Within ML-r2SCAN+rVV10, non-crystalline Ge40Si25Se35 (at.%) (remark: a learned potential made the glass) is found to have a density of 4.22 g/cm^3. non-crystalline Si10Te41Se49 (at.%) was studied in ML-r2SCAN+rVV10 (remark: a learned potential made the glass), where its density equals 4.72 g/cm^3. non-crystalline (Al2O3)0.575(SiO2)0.331(HfO2)0.094 was studied in ML-r2SCAN+rVV10 (remark: a learned potential made the glass), where its density equals 3.45 g/cm^3. Within ML-r2SCAN, a-W68Co20B12 (at.%) (remark: a learned potential made the glass) is found to have a density of 16.40 g/cm^3. non-crystalline (HfO2)0.781(TiO2)0.177(Al2O3)0.042 was studied in ML-r2SCAN+rVV10 (remark: a learned potential made the glass), where its density equals 8.27 g/cm^3. Within ML-r2SCAN+rVV10, non-crystalline Si0.97Nb0.03O1.47N0.37 (remark: a learned potential made the glass) is found to have a density of 2.52 g/cm^3. Within ML-r2SCAN+rVV10, non-crystalline (SiO2)0.557(Al2O3)0.209(ZrO2)0.177(B2O3)0.057 (remark: a learned potential made the glass) is found to have a density of 2.87 g/cm^3. non-crystalline Si0.64Al0.16B0.1Ca0.1O0.71N0.71 was studied in ML-r2SCAN+rVV10 (remark: a learned potential made the glass), where its density equals 2.75 g/cm^3. Within ML-r2SCAN+rVV10, non-crystalline Ge38Si13Te49 (at.%) (remark: a learned potential made the glass) is found to have a density of 5.08 g/cm^3. Within ML-r2SCAN+rVV10, non-crystalline (TiO2)0.765(La2O3)0.235 (remark: a learned potential made the glass) is found to have a density of 5.00 g/cm^3. Within ML-r2SCAN+rVV10, non-crystalline (SiO2)0.851(Y2O3)0.063(Al2O3)0.046(P2O5)0.04 (remark: a learned potential made the glass) is found to have a density of 2.60 g/cm^3. non-crystalline Al0.86Hf0.14O1.2N0.25 was studied in ML-r2SCAN+rVV10 (remark: a learned potential made the glass), where its density equals 4.35 g/cm^3. non-crystalline Al0.79B0.15Zr0.06O1.42N0.07 was studied in ML-r2SCAN+rVV10 (remark: a learned potential made the glass), where its density equals 3.20 g/cm^3. amorphous Si59Fe23Zr18 oxide was studied in ML-r2SCAN+rVV10 (remark: a learned potential made the glass), where its density equals 3.20 g/cm^3. non-crystalline (ZrO2)0.71(Ta2O5)0.206(Al2O3)0.084 was studied in ML-r2SCAN+rVV10 (remark: a learned potential made the glass), where its density equals 6.20 g/cm^3. Within ML-r2SCAN+rVV10, non-crystalline Ga27Ge5Sb6Se62 (at.%) (remark: a learned potential made the glass) is found to have a density of 4.74 g/cm^3. Within ML-r2SCAN+rVV10, non-crystalline S75P25 (remark: a learned potential made the glass) is found to have a density of 2.15 g/cm^3. Within ML-r2SCAN+rVV10, amorphous Zn63Ga32Te5 oxide (remark: a learned potential made the glass) is found to have a density of 5.40 g/cm^3. non-crystalline Ba44Te34Se22 (at.%) was studied in ML-r2SCAN+rVV10 (remark: a learned potential made the glass), where its density equals 5.23 g/cm^3. Within ML-r2SCAN, amorphous W86Zr14 (remark: a learned potential made the glass) is found to have a density of 16.07 g/cm^3. Within ML-r2SCAN+rVV10, amorphous Al72Ge28 oxide (remark: a learned potential made the glass) is found to have a density of 3.69 g/cm^3. non-crystalline (ZnO)0.62(HfO2)0.38 was studied in ML-r2SCAN+rVV10 (remark: a learned potential made the glass), where its density equals 7.41 g/cm^3. non-crystalline (In2O3)0.466(ZnO)0.406(GeO2)0.09(Ga2O3)0.038 was studied in ML-r2SCAN+rVV10 (remark: a learned potential made the glass), where its density equals 6.40 g/cm^3. amorphous Sn52In27Ta21 oxide was studied in ML-r2SCAN+rVV10 (remark: a learned potential made the glass), where its density equals 7.03 g/cm^3.